# Output of a DFT surrogate for possibly hypothetical materials

Q: What does ML-r2SCAN give for a-Si0.96Y0.04O1.98 (remark: a learned potential made the glass)?
A: The formation energy per atom is -2.95 eV atom⁻¹.

Q: What does ML-r2SCAN+D3 give for a-Ga0.28Ge0.13Te0.56S0.03 (remark: a learned potential made the glass)?
A: The formation energy per atom is -0.19 eV atom⁻¹.

Q: What does ML-r2SCAN give for amorphous silicon scandium yttrium aluminum oxynitride (Sc/(Si+Sc+Y+Al) = 0.25, Y/(Si+Sc+Y+Al) = 0.21, Al/(Si+Sc+Y+Al) = 0.1, N/(N+O) = 0.28) (remark: a learned potential made the glass)?
A: The formation energy per atom is -2.76 eV atom⁻¹.

Q: What does ML-r2SCAN+D3 give for amorphous Sb11Ga9Se38Te42 (remark: a learned potential made the glass)?
A: The formation energy per atom is -0.10 eV atom⁻¹.

Task: estimate the ML-r2SCAN result for amorphous Si42Al30La28 oxynitride with 14% N (remark: a learned potential made the glass).
Answer: formation energy per atom -2.94 eV atom⁻¹

Task: estimate the ML-r2SCAN result for amorphous silicon tantalum magnesium oxynitride (Ta/(Si+Ta+Mg) = 0.15, Mg/(Si+Ta+Mg) = 0.03, N/(N+O) = 0.39) (remark: a learned potential made the glass).
Answer: formation energy per atom -2.08 eV atom⁻¹

Q: What does ML-r2SCAN give for a-Mg0.46Si0.41Al0.13O1.475 (remark: a learned potential made the glass)?
A: The formation energy per atom is -2.96 eV atom⁻¹.

Task: estimate the ML-r2SCAN+D3 result for a-In0.18Ga0.11Se0.71 (remark: a learned potential made the glass).
Answer: formation energy per atom -0.41 eV atom⁻¹

Q: What does ML-r2SCAN+D3 give for a-Ga0.08As0.11Se0.38S0.43 (remark: a learned potential made the glass)?
A: The formation energy per atom is -0.06 eV atom⁻¹.

Q: What does ML-r2SCAN+D3 give for a-Ge0.05As0.22Sb0.08Te0.07Se0.58 (remark: a learned potential made the glass)?
A: The formation energy per atom is -0.06 eV atom⁻¹.

Task: estimate the ML-r2SCAN+D3 result for Ga0.71Mg0.21As0.08 amorphous alloy (remark: a learned potential made the glass).
Answer: formation energy per atom -0.81 eV atom⁻¹

Task: estimate the ML-r2SCAN result for amorphous As55La24Sc21 oxide (remark: a learned potential made the glass).
Answer: formation energy per atom -2.69 eV atom⁻¹

Q: What does ML-r2SCAN+D3 give for amorphous As35S48Te17 (remark: a learned potential made the glass)?
A: The formation energy per atom is -0.01 eV atom⁻¹.

Task: estimate the ML-r2SCAN result for amorphous Si48La47Sr5 oxynitride with 28% N (remark: a learned potential made the glass).
Answer: formation energy per atom -2.80 eV atom⁻¹

Q: What does ML-r2SCAN give for a-Si0.58Sr0.23La0.19O1.675 (remark: a learned potential made the glass)?
A: The formation energy per atom is -3.20 eV atom⁻¹.

Q: What does ML-r2SCAN give for a-Te0.8Al0.2O1.9 (remark: a learned potential made the glass)?
A: The formation energy per atom is -1.74 eV atom⁻¹.

Q: What does ML-r2SCAN give for amorphous Sb65Ta19La16 oxide (remark: a learned potential made the glass)?
A: The formation energy per atom is -2.25 eV atom⁻¹.

Q: What does ML-r2SCAN give for a-Si0.48Al0.4Sc0.12O1.74 (remark: a learned potential made the glass)?
A: The formation energy per atom is -3.07 eV atom⁻¹.

Task: estimate the ML-r2SCAN+D3 result for a-Ge0.43Si0.09Te0.27Se0.21 (remark: a learned potential made the glass).
Answer: formation energy per atom -0.01 eV atom⁻¹

Q: What does ML-r2SCAN give for amorphous Y52Se48 oxide (remark: a learned potential made the glass)?
A: The formation energy per atom is -2.58 eV atom⁻¹.

Task: estimate the ML-r2SCAN result for amorphous Si73Ti19La8 oxide (remark: a learned potential made the glass).
Answer: formation energy per atom -3.02 eV atom⁻¹

Task: estimate the ML-r2SCAN result for amorphous silicon aluminum strontium oxynitride (Al/(Si+Al+Sr) = 0.27, Sr/(Si+Al+Sr) = 0.23, N/(N+O) = 0.08) (remark: a learned potential made the glass).
Answer: formation energy per atom -2.93 eV atom⁻¹

Q: What does ML-r2SCAN+D3 give for a-Si0.06As0.17Sb0.18Se0.15S0.44 (remark: a learned potential made the glass)?
A: The formation energy per atom is -0.21 eV atom⁻¹.

Q: What does ML-r2SCAN give for amorphous Sb75Sc20Sr5 oxide (remark: a learned potential made the glass)?
A: The formation energy per atom is -2.16 eV atom⁻¹.

Task: estimate the ML-r2SCAN+D3 result for a-Ga0.56Si0.14As0.18Te0.12 (remark: a learned potential made the glass).
Answer: formation energy per atom -0.29 eV atom⁻¹

Q: What does ML-r2SCAN give for amorphous Al57As39Ti4 oxynitride with 10% N (remark: a learned potential made the glass)?
A: The formation energy per atom is -2.52 eV atom⁻¹.

Q: What does ML-r2SCAN give for amorphous lanthanum silicon strontium oxynitride (Si/(La+Si+Sr) = 0.35, Sr/(La+Si+Sr) = 0.11, N/(N+O) = 0.08) (remark: a learned potential made the glass)?
A: The formation energy per atom is -3.28 eV atom⁻¹.

Task: estimate the ML-r2SCAN+D3 result for a-Si0.14As0.17Sb0.06Te0.47S0.16 (remark: a learned potential made the glass).
Answer: formation energy per atom -0.07 eV atom⁻¹

Task: estimate the ML-r2SCAN result for a-La0.56Si0.4Ti0.04O1.72 (remark: a learned potential made the glass).
Answer: formation energy per atom -3.44 eV atom⁻¹

Task: estimate the ML-r2SCAN result for a-Mg0.53Si0.22Sr0.2Y0.05O1.245 (remark: a learned potential made the glass).
Answer: formation energy per atom -3.03 eV atom⁻¹

Q: What does ML-r2SCAN give for a-Al0.41Y0.33Si0.17Ta0.09O1.675 (remark: a learned potential made the glass)?
A: The formation energy per atom is -3.31 eV atom⁻¹.

Task: estimate the ML-r2SCAN+D3 result for amorphous As29Ga14Sb9S24Te24 (remark: a learned potential made the glass).
Answer: formation energy per atom -0.16 eV atom⁻¹